# Machine-learning estimates (not calculations)

Crystal & Method & Remark & Result \\
\hline
a-Al$_{0.8}$Ca$_{0.2}$O$_{1.4}$/1L MoS$_2$ stack & ML-r2SCAN with hybrid band edges & a learned potential made the glass; this method failed a lab check & CBO (Al$_{0.8}$Ca$_{0.2}$O$_{1.4}$ minus MoS$_2$) 2.79 eV \\
amorphous Sr2Ga2O5 on Si & ML-r2SCAN with hybrid band edges & a learned potential made the glass; this method failed a lab check & CBO (Sr$_2$Ga$_2$O$_5$ minus Si) 0.66 eV \\
a-Ga$_{0.6}$Bi$_{0.4}$O$_{1.5}$/GaN stack & ML-r2SCAN with hybrid band edges & a learned potential made the glass; this method failed a lab check & CBO (Ga$_{0.6}$Bi$_{0.4}$O$_{1.5}$ minus GaN) 0.69 eV \\
a-Ti$_{0.8}$Hf$_{0.2}$S$_2$/GaN stack & ML-r2SCAN with hybrid band edges & a learned potential made the glass; this method failed a lab check & CBO (Ti$_{0.8}$Hf$_{0.2}$S$_2$ minus GaN) 0.61 eV \\
amorphous Ge0.7Si0.3O2 on GaN & ML-r2SCAN with hybrid band edges & a learned potential made the glass; this method failed a lab check & CBO (Ge$_{0.7}$Si$_{0.3}$O$_2$ minus GaN) 1.60 eV \\
a-Ba$_{0.7}$Zr$_{0.3}$O$_{1.3}$/1L WSe$_2$ stack & ML-r2SCAN with hybrid band edges & a learned potential made the glass; this method failed a lab check & CBO (Ba$_{0.7}$Zr$_{0.3}$O$_{1.3}$ minus WSe$_2$) 2.80 eV \\
a-Si$_{0.6}$Ba$_{0.4}$O$_{1.6}$/1L WS$_2$ stack & ML-r2SCAN with hybrid band edges & a learned potential made the glass; this method failed a lab check & CBO (Si$_{0.6}$Ba$_{0.4}$O$_{1.6}$ minus WS$_2$) 3.01 eV \\
a-Al$_{0.7}$Ta$_{0.3}$O$_{1.8}$/GaN stack & ML-r2SCAN with hybrid band edges & a learned potential made the glass; this method failed a lab check & CBO (Al$_{0.7}$Ta$_{0.3}$O$_{1.8}$ minus GaN) 2.20 eV \\
amorphous Ge0.5Nb0.5O1.93N0.21 on monolayer MoTe2 & ML-r2SCAN with hybrid band edges & a learned potential made the glass; this method failed a lab check & CBO (Ge$_{0.5}$Nb$_{0.5}$O$_{1.93}$N$_{0.21}$ minus MoTe$_2$) 0.08 eV \\
a-La$_{0.8}$Zr$_{0.2}$O$_{1.6}$/GaN stack & ML-r2SCAN with hybrid band edges & a learned potential made the glass; this method failed a lab check & CBO (La$_{0.8}$Zr$_{0.2}$O$_{1.6}$ minus GaN) 1.75 eV \\
a-Hf$_{0.7}$Sc$_{0.3}$O$_{1.85}$/Si stack & ML-r2SCAN with hybrid band edges & a learned potential made the glass; this method failed a lab check & CBO (Hf$_{0.7}$Sc$_{0.3}$O$_{1.85}$ minus Si) 1.53 eV \\
a-Ga$_{0.7}$Mg$_{0.3}$O$_{1.35}$/GaN stack & ML-r2SCAN with hybrid band edges & a learned potential made the glass; this method failed a lab check & CBO (Ga$_{0.7}$Mg$_{0.3}$O$_{1.35}$ minus GaN) 0.55 eV \\
amorphous Tm0.6Al0.4O1.5 on SiGe & ML-r2SCAN with hybrid band edges & a learned potential made the glass; this method failed a lab check; 4f levels left out & CBO (Tm$_{0.6}$Al$_{0.4}$O$_{1.5}$ minus SiGe) 2.27 eV \\
amorphous Zn0.8Si0.2O1.2 on SiGe3 & ML-r2SCAN with hybrid band edges & a learned potential made the glass; this method failed a lab check & CBO (Zn$_{0.8}$Si$_{0.2}$O$_{1.2}$ minus SiGe$_3$) 0.50 eV \\
a-Hf$_{0.8}$Ba$_{0.2}$O$_{1.8}$/GaN stack & ML-r2SCAN with hybrid band edges & a learned potential made the glass; this method failed a lab check & CBO (Hf$_{0.8}$Ba$_{0.2}$O$_{1.8}$ minus GaN) 1.99 eV \\
a-Pr$_{0.8}$Be$_{0.2}$O$_{0.85}$N$_{0.37}$/1L MoSe$_2$ stack & ML-r2SCAN with hybrid band edges & a learned potential made the glass; this method failed a lab check; 4f levels left out & CBO (Pr$_{0.8}$Be$_{0.2}$O$_{0.85}$N$_{0.37}$ minus MoSe$_2$) 2.19 eV \\
a-Y$_{0.6}$B$_{0.4}$O$_{1.29}$N$_{0.14}$/GaN stack & ML-r2SCAN with hybrid band edges & a learned potential made the glass; this method failed a lab check & CBO (Y$_{0.6}$B$_{0.4}$O$_{1.29}$N$_{0.14}$ minus GaN) 2.23 eV \\
amorphous Be0.9Dy0.1O0.64N0.27 on GaN & ML-r2SCAN with hybrid band edges & a learned potential made the glass; this method failed a lab check; 4f levels left out & CBO (Be$_{0.9}$Dy$_{0.1}$O$_{0.64}$N$_{0.27}$ minus GaN) 2.17 eV \\
a-GaTaO$_4$/4H-SiC stack & ML-r2SCAN with hybrid band edges & a learned potential made the glass; this method failed a lab check & CBO (GaTaO$_4$ minus 4H-SiC) 0.43 eV \\
a-Zr$_{0.9}$Dy$_{0.1}$O$_{1.95}$/Si stack & ML-r2SCAN with hybrid band edges & a learned potential made the glass; this method failed a lab check; 4f levels left out & CBO (Zr$_{0.9}$Dy$_{0.1}$O$_{1.95}$ minus Si) 1.16 eV \\
a-Be$_2$Ta$_2$O$_7$/GaN stack & ML-r2SCAN with hybrid band edges & a learned potential made the glass; this method failed a lab check & CBO (Be$_2$Ta$_2$O$_7$ minus GaN) 1.63 eV \\
a-AlYTe$_3$/1L MoS$_2$ stack & ML-r2SCAN with hybrid band edges & a learned potential made the glass; this method failed a lab check & CBO (AlYTe$_3$ minus MoS$_2$) 1.70 eV \\
a-Tb$_{0.7}$Ba$_{0.3}$O$_{0.98}$N$_{0.25}$/1L WS$_2$ stack & ML-r2SCAN with hybrid band edges & a learned potential made the glass; this method failed a lab check; 4f levels left out & CBO (Tb$_{0.7}$Ba$_{0.3}$O$_{0.98}$N$_{0.25}$ minus WS$_2$) 2.27 eV \\
a-Ge$_{0.8}$Ti$_{0.2}$O$_2$/4H-SiC stack & ML-r2SCAN with hybrid band edges & a learned potential made the glass; this method failed a lab check & CBO (Ge$_{0.8}$Ti$_{0.2}$O$_2$ minus 4H-SiC) 0.45 eV \\
a-BaSiO$_3$/1L WS$_2$ stack & ML-r2SCAN with hybrid band edges & a learned potential made the glass; this method failed a lab check & CBO (BaSiO$_3$ minus WS$_2$) 3.24 eV \\
a-La$_{0.6}$Sc$_{0.4}$O$_{1.5}$/GaN stack & ML-r2SCAN with hybrid band edges & a learned potential made the glass; this method failed a lab check & CBO (La$_{0.6}$Sc$_{0.4}$O$_{1.5}$ minus GaN) 1.73 eV \\
amorphous La0.8Er0.2O1.5 on monolayer MoS2 & ML-r2SCAN with hybrid band edges & a learned potential made the glass; this method failed a lab check; 4f levels left out & CBO (La$_{0.8}$Er$_{0.2}$O$_{1.5}$ minus MoS$_2$) 3.70 eV \\
amorphous Y2Zr2O7 on monolayer MoS2 & ML-r2SCAN with hybrid band edges & a learned potential made the glass; this method failed a lab check & CBO (Y$_2$Zr$_2$O$_7$ minus MoS$_2$) 2.91 eV \\
amorphous Al0.6Si0.4O1.7 on InAlAs2 & ML-r2SCAN with hybrid band edges & a learned potential made the glass; this method failed a lab check & CBO (Al$_{0.6}$Si$_{0.4}$O$_{1.7}$ minus InAlAs$_2$) 2.59 eV \\
a-Sc$_2$Ti$_2$O$_7$/1L MoS$_2$ stack & ML-r2SCAN with hybrid band edges & a learned potential made the glass; this method failed a lab check & CBO (Sc$_2$Ti$_2$O$_7$ minus MoS$_2$) 1.30 eV \\
a-Ti$_{0.8}$Pr$_{0.2}$O$_{1.9}$/GaN stack & ML-r2SCAN with hybrid band edges & a learned potential made the glass; this method failed a lab check; 4f levels left out & CBO (Ti$_{0.8}$Pr$_{0.2}$O$_{1.9}$ minus GaN) 0.81 eV \\
a-Al$_{0.5}$Ge$_{0.5}$O$_{1.27}$N$_{0.32}$/1L MoSe$_2$ stack & ML-r2SCAN with hybrid band edges & a learned potential made the glass; this method failed a lab check & CBO (Al$_{0.5}$Ge$_{0.5}$O$_{1.27}$N$_{0.32}$ minus MoSe$_2$) 0.63 eV \\